A fitted model's guesses (not calculations):

[ML-DFT (r2SCAN)] SiGe(001) contacted by YPb3: interface energy = 0.32 J/m²
[ML-DFT (r2SCAN)] InAlAs2(001) contacted by VIr3: interface energy = 1.16 J/m²